| formula | symmetry | method | result |
|---|---|---|---|
| Si2O(PO4)2 | P1 | ML-r2SCAN+rVV10 | hole effective mass m_h* 5.8 m_0 |
| tritantalum pentanitride | Cmcm | ML-r2SCAN meta-GGA | hole effective mass m_h* 0.92 m_0 |
| Sc2TiGa2FeCu2O12 | P23 | ML-r2SCAN meta-GGA | hole effective mass m_h* 11.1 m_0 |
| Cu2ReCl6 | P-3 | ML-r2SCAN+rVV10 | hole effective mass m_h* 5.5 m_0 |
| lithium tetrachloroaurate(III) | C2/c | ML-r2SCAN meta-GGA | hole effective mass m_h* 3.3 m_0 |
| Na2SrPbO4 | I212121 | ML-r2SCAN meta-GGA | hole effective mass m_h* 4.2 m_0 |
| CaThMgCO8 | P21/c | ML-r2SCAN+rVV10 | hole effective mass m_h* 7.5 m_0 |
| GdB2O4F | P21/c | ML-r2SCAN meta-GGA | hole effective mass m_h* 6.9 m_0 |
| C18H18INOS | P-1 | ML-r2SCAN+rVV10 | hole effective mass m_h* 8.8 m_0 |
| Cs2CuSi2O3F8 | I-4 | ML-r2SCAN meta-GGA | hole effective mass m_h* 23.4 m_0 |
| TiTlGeAsO8 | P-1 | ML-r2SCAN+rVV10 | hole effective mass m_h* 3.9 m_0 |
| Y3Cu3Sb4 | I-43d | ML-r2SCAN meta-GGA | hole effective mass m_h* 0.94 m_0 |
| K2ZrBr4Cl2 | C2/m | ML-r2SCAN+rVV10 | hole effective mass m_h* 1.48 m_0 |
| SrBePH | P3m1 | ML-HSE06 with spin-orbit coupling where it matters, averaged at 300 K, over all directions | ⟨m_h*⟩ (HSE06) 0.57 m_0 |
| C12H16Br2CuN4O2 | P-1 | ML-r2SCAN+rVV10 | hole effective mass m_h* 14.4 m_0 |
| Cs4Y4PoSe4S5 | P21/m | ML-r2SCAN+rVV10 | hole effective mass m_h* 1.12 m_0 |
| Co3Mn2Cr3O16 | Cm | ML-r2SCAN+U | hole effective mass m_h* 5.0 m_0 |
| Ag2Ti4O9 | P-3c1 | ML-r2SCAN meta-GGA | hole effective mass m_h* 4.4 m_0 |
| FrTlCoCl4 | P21/m | ML-r2SCAN+U+rVV10 | hole effective mass m_h* 4.5 m_0 |
| Th6SnPdO16 | C2/c | ML-r2SCAN meta-GGA | hole effective mass m_h* 4.6 m_0 |
| C4H5N3 | C2/c | ML-r2SCAN+rVV10 | hole effective mass m_h* 5.3 m_0 |
| Al3FeCr2O12 | C2/c | ML-r2SCAN+U | hole effective mass m_h* 5.1 m_0 |
| PdK3F7 | P21 | ML-r2SCAN meta-GGA | hole effective mass m_h* 25.7 m_0 |
| Li2MnBr6 | P-31m | ML-r2SCAN+U+rVV10 | hole effective mass m_h* 1.67 m_0 |
| SnFeAs2O7 | P21/c | ML-r2SCAN+U | hole effective mass m_h* 33 m_0 |
| RhAuSe3S | P21/m | ML-r2SCAN meta-GGA | hole effective mass m_h* 0.59 m_0 |
| tribarium diarsenide | P-3m1 | ML-r2SCAN meta-GGA | hole effective mass m_h* 0.45 m_0 |
| ZnCoMnF6 | I-4m2 | ML-r2SCAN+U | hole effective mass m_h* 9.7 m_0 |
| C10H10O4 | P63/mmc | ML-r2SCAN meta-GGA | hole effective mass m_h* 4.4 m_0 |
| Ni4O(PO4)2 | P-1 | ML-r2SCAN+U | hole effective mass m_h* 11.7 m_0 |
| ordered K0.6Rb0.4Mg0.5Hg0.5F3 | P-1 | ML-r2SCAN meta-GGA | hole effective mass m_h* 9.9 m_0 |
| PbTi3O7 | P21/m | ML-r2SCAN+rVV10 | hole effective mass m_h* 2.23 m_0 |